Machine-learning estimates, not calculations

* Pnma Ni<sub>2</sub>Ge(101)/P6/mmm YB<sub>2</sub>(11-20): surrogate r2SCAN+rVV10 work of separation 3.11 J m-2
* Be(0001) deposited on fluorite-structured CaF<sub>2</sub>(110): surrogate r2SCAN+rVV10 (remark: this method failed a lab check: a work of adhesion's change between two substrates) work of separation 0.35 J m-2
* P6<sub>3</sub>/mmc Os(10-11)/R-3c Ga<sub>2</sub>O<sub>3</sub>(01-12): surrogate r2SCAN+rVV10 (remark: this method failed a lab check: work of separation) work of separation 2.17 J m-2
* Ba(110) on NbSi2(11−21) (C40 structure): surrogate r2SCAN+rVV10 (remark: this method has passed no lab check, and failed one on pairs that react) work of separation 1.85 J m-2
* P-6m2 TaN(10-11)/P6/mmm NbAu<sub>2</sub>(10-10): surrogate r2SCAN+rVV10 work of separation 4.63 J m-2
* Pt(111) deposited on thortveitite-structured Y<sub>2</sub>Si<sub>2</sub>O<sub>7</sub>(111): surrogate r2SCAN+rVV10 (remark: this method failed a lab check: a work of adhesion's change between two substrates) work of separation 0.95 J m-2
* Ga(010) on Al-ended AlB2(0001) (aluminium diboride structure): surrogate r2SCAN+rVV10 (remark: this method has passed no lab check, and failed one on pairs that react) work of separation 1.75 J m-2
* Li(110) on NiSi(210) (MnP structure): surrogate r2SCAN+rVV10 (remark: this method has passed no lab check, and failed one on pairs that react) work of separation 2.4 J m-2
* Fd-3m Bi2Ir2O7(111) on Fd-3m Ti2C(111): surrogate r2SCAN+rVV10 work of separation 5.71 J m-2
* Zr(0001) deposited on CrB-structured YSi(010): surrogate r2SCAN+rVV10 (remark: this method has passed no lab check, and failed one on pairs that react) work of separation 2.39 J m-2
* P-4m2 InGaSb2(100) [zincblende (110)] on P63/mmc MoTe2(0001): surrogate r2SCAN+rVV10 work of separation 0.26 J m-2
* Pbcn W<sub>2</sub>C(010)/Pm-3m TbHg(110): surrogate r2SCAN+rVV10 work of separation 3.6 J m-2